A machine-learned model estimated all of the following values to approximate the stated functional; they are not calculations or measurements. Some random noise has been added.

We report the estimated HSE06 hybrid DFT incremental binding energy (separate cluster and interstitial minus the combined complex, all neutral) for the tantalum interstitial bound to a dopant-vacancy complex of composition Be3V in diamond cubic Si as 2.90 eV.
This section concerns WSe<sub>2</sub> monolayer containing tantalum on the W sublattice and sulfur substituting for Se as nearest neighbours (remark: all defects neutral), whose defect-pair binding energy in estimated HSE06 hybrid DFT is 0.8 eV.
We report the estimated HSE06 hybrid DFT complex binding energy (neutral pair from neutral constituents, > 0 is attractive) for the Bi–vacancy complex (BiIn–VIn) in cubic indium oxide as 3.26 eV.
Checked the estimated HSE06 hybrid DFT pair binding energy (neutral defects, positive means attraction) for the sodium–antimony complex (Na_{Si}–Sb_{Si}) in zinc-blende Si0.5Ge0.5 (F-43m, long-range-ordered alloy) and got 1.7 eV.
Property: trapping energy (energy released when the neutral cluster binds one more neutral interstitial); system: an interstitial sulfur atom held at a vacancy whose nearest neighbours include two B in diamond cubic Si (Fd-3m); estimated HSE06 hybrid DFT value: about 5.88 eV.
[estimated r2SCAN+rVV10] The relaxed separation energy per unit area for Mo(110) on SiO<sub>2</sub>(100) (rutile type) with chlorine at an areal density of 10.5 nm^-2 where the two meet (remark: this method failed a lab check: a work of adhesion's change between two substrates) is about 0.6 J/m2.
Turning to the complex formed by a C interstitial and a W interstitial in zinc-blende indium(III) phosphide, the estimated HSE06 hybrid DFT association energy (neutral defects, energy released on pairing) amounts to 2.9 eV.
For interstitial chlorine at the interface between a-SiO<sub>2</sub> and SiGe<sub>3</sub>(001) (remark: an idealized interface; a learned potential made the glass), estimated r2SCAN meta-GGA gives the segregation energy (minimum dopant energy over interface sites minus its energy within the semiconductor) as -2.67 eV.
The table lists the estimated HSE06 hybrid DFT binding energy Eb for neutral pair from neutral constituents (> 0 is attractive) for interstitial vanadium next to interstitial vanadium in 3C-SiC (F-43m) as 1.91 eV.
When a-ZrO<sub>1.71</sub>N<sub>0.19</sub> on SiGe<sub>3</sub>(001) with selenium substituting for Si at the interface (remark: an idealized interface; a learned potential made the glass) is treated with estimated r2SCAN meta-GGA, the segregation energy (final minus initial energy as the dopant leaves the semiconductor interior for the best interface site) is about -2.47 eV.
The estimated HSE06 hybrid DFT prediction for the pair binding energy for neutral defects (> 0 is attractive) of the F_O–Ru_i pair in anatase titanium dioxide (I4_1/amd, no. 141) is -0.1 eV.
In the case of a Mo–S defect pair (Mo_La–S_i) in hexagonal lanthana, the binding energy Eb for neutral defects (energy released on pairing) from estimated HSE06 hybrid DFT is about 2.3 eV.
